# Learned estimates of DFT results for known or invented materials

Calculations on Mn2SnSe4 (I-42m, no. 121) with ML-r²SCAN+rVV10 (remark: without LO-TO splitting) yield a highest-frequency Γ mode without LO–TO splitting of 247 1/cm.
Calculations on Li2ZnGeS4 (Pmn21, no. 31) with ML-r²SCANh (remark: without LO-TO splitting) yield a highest-frequency Γ mode without LO–TO splitting of 432 1/cm.
With ML-HSEsol, we obtain for Ca4OS3 (Pmn21) (remark: without LO-TO splitting) a highest-frequency Γ mode without LO–TO splitting of 434 1/cm.
With ML-r²SCAN+rVV10, we obtain for K3AuS2 (R-3c, no. 167) (remark: without LO-TO splitting) a highest-frequency Γ mode without LO–TO splitting of 348 1/cm.
With ML-r²SCAN, we obtain for Ra2Mg3Bi2SO13 (P3m1, no. 156) (remark: without LO-TO splitting) a highest-frequency Γ mode without LO–TO splitting of 952 1/cm.
With ML-r²SCAN, we obtain for ZrSnIrO6 (P-31c, no. 163) (remark: without LO-TO splitting) a highest-frequency Γ mode without LO–TO splitting of 719 1/cm.
With ML-r²SCAN, we obtain for Ti2Fe3Si (P6/mmm, no. 191) (remark: without LO-TO splitting) a highest-frequency Γ mode without LO–TO splitting of 416 1/cm.
Calculations on Sn5P36C10S15 (C2/c, no. 15) with ML-r²SCAN+rVV10 (remark: without LO-TO splitting) yield a highest-frequency Γ mode without LO–TO splitting of 1043 1/cm.
With ML-r²SCAN+U, we obtain for ZnScZr3O8 (Cc, no. 9) (remark: without LO-TO splitting) a highest-frequency Γ mode without LO–TO splitting of 699 1/cm.
Calculations on Ca3AlN3 (Cmcm, no. 63) with ML-r²SCAN (remark: without LO-TO splitting) yield a highest-frequency Γ mode without LO–TO splitting of 752 1/cm.
Calculations on HfRu5Ga4 (P4/mmm, no. 123) with ML-r²SCAN (remark: without LO-TO splitting) yield a highest-frequency Γ mode without LO–TO splitting of 263 1/cm.
With ML-r²SCAN, we obtain for Ca2AgGaN (P21/m) (remark: without LO-TO splitting) a highest-frequency Γ mode without LO–TO splitting of 584 1/cm.
Calculations on CsCO2N3 (P21/c, no. 14) with ML-r²SCAN (remark: without LO-TO splitting) yield a highest-frequency Γ mode without LO–TO splitting of 1908 1/cm.
Calculations on CsRbLi2Al4Cl16 (P21, no. 4) with ML-r²SCAN+rVV10 (remark: without LO-TO splitting) yield a highest-frequency Γ mode without LO–TO splitting of 541 1/cm.
Calculations on La6Mg16Zn5Sn8Bi3 (R3m, no. 160) with ML-r²SCAN+rVV10 (remark: without LO-TO splitting) yield a highest-frequency Γ mode without LO–TO splitting of 281 1/cm.
Calculations on Th3Pd3Sb4 (I-43d, no. 220) with ML-r²SCAN (remark: without LO-TO splitting) yield a highest-frequency Γ mode without LO–TO splitting of 169 1/cm.